Surrogate-model predictions

When the Ga-Co pair (Ga(Hf)–Co(i)) in ordered Hf0.5Zr0.5O2 (Pc) (ordered alloy) is calculated with estimated HSE (remark: shallow levels aren't counted), the (3+/2+) level relative to the valence band maximum is 0.92 eV.

We ran ML-estimated HSE on the Na-Ga pair (Na(Ga)–Ga(i)) in Ga1 N1 (remark: shallow levels aren't counted) and found that its (2+/+) level relative to the valence band maximum is 0.1 eV.

We ran surrogate HSE on the Li-W pair (Li(Al)–W(Al)) in sapphire (Al2O3) (remark: shallow levels aren't counted) and found that its (0/-) level relative to the valence band maximum is 4.33 eV.

We ran estimated HSE on the vacancy-Fe pair (V(O)–Fe(i)) in Hf1 O2 (Pca21) (remark: shallow levels aren't counted) and found that its (4+/3+) level relative to the valence band maximum is 2.32 eV.

When the Ti-Li pair (Ti(Si)–Li(i)) in beta-Si3N4 is calculated with estimated HSE (remark: shallow levels aren't counted), the (+/0) level relative to the valence band maximum is 2.78 eV.

We ran ML-predicted HSE on Ga on Si's site next to Re on Si's site in 4H-SiC (P63mc) (remark: shallow levels aren't counted) and found that its (2+/+) level relative to the valence band maximum is 0.68 eV.

When the Zn-Li pair (Zn(Al)–Li(i)) in Al1 N1 is calculated with estimated HSE (remark: shallow levels aren't counted), the (+/0) level relative to the valence band maximum is 0.29 eV.

When the C-Cl pair (C(Si)–Cl(Si)) in Si is calculated with ML-estimated HSE (remark: shallow levels aren't counted), the (+/0) level relative to the valence band maximum is 0.9 eV.

When the Li-vacancy pair (Li(B)–V(N)) in h-BN (P63/mmc) is calculated with ML-predicted HSE (remark: shallow levels aren't counted), the (+/0) level relative to the valence band maximum is 0.97 eV.

When Te on O's site next to interstitial H in alpha-quartz SiO2 (P3221) is calculated with estimated HSE (remark: shallow levels aren't counted), the (2+/+) level relative to the valence band maximum is 0.47 eV.

We ran ML-HSE on Cu on Zr's site next to Sr on Zr's site in monoclinic ZrO2 (P21/c) (remark: shallow levels aren't counted) and found that its (-/2-) level relative to the valence band maximum is 1.71 eV.

When the Ag-F pair (Ag(La)–F(O)) in rhombohedral LaAlO3 is calculated with ML-estimated HSE (remark: shallow levels aren't counted), the (2+/+) level relative to the valence band maximum is 0 eV.